Learned estimates of DFT results

Task: estimate the ML-r²SCAN result for La9AlGe3S21 (R3).
Answer: hole mass 2.09 m_e

Task: estimate the ML-r²SCAN result for AlCoWO<sub>6</sub> (P4<sub>2</sub>nm, #102).
Answer: hole mass 3.7 m_e

Task: estimate the ML-r²SCAN result for Hg<sub>2</sub>InAsO<sub>6</sub> (C2/c, #15).
Answer: hole mass 2.79 m_e

Task: estimate the ML-r2SCAN+rVV10 result for CaHfBr<sub>6</sub> (P-31m, #162).
Answer: hole mass 1.70 m_e

Task: estimate the ML-r2SCAN+U+rVV10 result for Mn<sub>3</sub>CoH<sub>2</sub>O<sub>8</sub> (Pnnm, #58).
Answer: hole mass 3.3 m_e

Task: estimate the ML-r²SCAN result for SrTaS2N (C2221).
Answer: hole mass 0.76 m_e

Q: What does ML-r2SCAN+U give for Ni6Fe2O7 (P-1)?
A: The hole mass is 8.3 m_e.

Task: estimate the ML-r²SCAN result for OsSiWO6 (C2/c).
Answer: hole mass 1.84 m_e

Q: What does ML-r2SCAN, without spin-orbit coupling, averaged at 300 K give for SrHf<sub>2</sub>(CN<sub>2</sub>)<sub>5</sub> (Pmmm, #47)?
A: The mean hole mass is 1.40 mₑ.

Q: What does ML-r2SCAN+U+rVV10 give for MgFeI5 (C2/c)?
A: The hole mass is 1.88 m_e.

Q: What does ML-r²SCAN give for double perovskite MgCa<sub>2</sub>TeO<sub>6</sub>?
A: The hole mass is 4.4 m_e.

Q: What does ML-r²SCAN give for PbCuUS<sub>3</sub> (Cmcm, #63)?
A: The hole mass is 5.1 m_e.

Q: What does ML-r²SCAN give for Cs<sub>2</sub>Sc(HPO<sub>3</sub>)<sub>2</sub>F (P-3m1, #164)?
A: The hole mass is 4.5 m_e.

Q: What does ML-r²SCAN give for C<sub>11</sub>H<sub>16</sub>Ag<sub>4</sub>I<sub>4</sub>N<sub>4</sub> (Pmma, #51)?
A: The hole mass is 1.49 m_e.

Q: What does ML-r2SCAN+rVV10 give for Fr6LaAg6Sn3Bi3Te18 (Pc)?
A: The hole mass is 0.82 m_e.

Task: estimate the ML-r2SCAN+rVV10 result for GaGeP<sub>2</sub>S<sub>7</sub> (C2, #5).
Answer: hole mass 2.24 m_e